formula	theory	interfacial energy per unit area (γ_int) [J m⁻²]
Pd2B/6H-SiC (0001)	ML-r2SCAN	1.3
ErBi/InAlP2 (110)	ML-r2SCAN	0.0
W/AlN (0001)	ML-r2SCAN	3.4
Ni2Ga3/ZnSe (001)	ML-r2SCAN	1.1